Surrogate-model predictions

estimated r2SCAN gives As migration by the interstitial mechanism in C (space group Fd-3m) (diamond-cubic, charge +1) a migration barrier of 4.59 eV.
ML-estimated HSE06 gives a defect pair of substitutional Cl on the O site and substitutional In on the Zr site in monoclinic ZrO$_{2}$ a binding energy E$_{b}$ (positive = bound) for Fermi energy at mid-gap of 0.88 eV.